# Values estimated by a neural network for real and hypothetical materials (not calculations)

ML-r2SCAN, quasi-harmonic to first order run on PtCd₂ [#227] finished: mean linear thermal expansion coefficient at 300 K from r2SCAN = 14.0 ppm/°C
ML-r2SCAN+rVV10 run on BAl3Sb4 [P-43m] finished: average linear thermal expansion coefficient at 300 K = 4.6 ppm/°C
ML-r2SCAN+rVV10 run on Ga₄As₃Sb [#215] finished: average linear thermal expansion coefficient at 300 K = 6.4 ppm/°C
ML-r2SCAN run on InCrO4 [Cmmm] finished: average linear thermal expansion coefficient at 300 K = 7.4 ppm/°C
ML-r2SCAN run on Ni₂Si₃ [#164] finished: average linear thermal expansion coefficient at 300 K = 9.8 ppm/°C
ML-r2SCAN run on Co₈Fe₄Ba₂Si₇ [#164] finished: average linear thermal expansion coefficient at 300 K = 10.6 ppm/°C
ML-r2SCAN, quasi-harmonic to first order run on In₃₁BeGe₃₂ [#215] finished: mean linear thermal expansion coefficient at 300 K from r2SCAN = 6.8 ppm/°C
ML-r2SCAN run on YAg₂AsPt₃Rh₂ [#47] finished: average linear thermal expansion coefficient at 300 K = 11.2 ppm/°C
ML-r2SCAN, quasi-harmonic to first order run on CoK₃O₄ [#121] finished: mean linear thermal expansion coefficient at 300 K from r2SCAN = 22.6 ppm/°C
ML-r2SCAN run on Al₁₈Ta₂Ir₃ [#227] finished: average linear thermal expansion coefficient at 300 K = 9.1 ppm/°C
ML-r2SCAN, quasi-harmonic to first order run on AuCa₃O₆ [#14] finished: mean linear thermal expansion coefficient at 300 K from r2SCAN = 10.6 ppm/°C
ML-r2SCAN run on Rh₆NbSc [#225] finished: average linear thermal expansion coefficient at 300 K = 8.4 ppm/°C
ML-r2SCAN, quasi-harmonic to first order run on Bi₂AlLi₃ [#72] finished: mean linear thermal expansion coefficient at 300 K from r2SCAN = 25.2 ppm/°C
ML-r2SCAN, quasi-harmonic to first order run on Os₃ReHf₄ [#229] finished: mean linear thermal expansion coefficient at 300 K from r2SCAN = 5.5 ppm/°C
ML-r2SCAN run on Mn₃Ti₃O [#227] finished: average linear thermal expansion coefficient at 300 K = 10.6 ppm/°C
ML-r2SCAN, quasi-harmonic to first order run on BiScO₃ [#167] finished: mean linear thermal expansion coefficient at 300 K from r2SCAN = 6.9 ppm/°C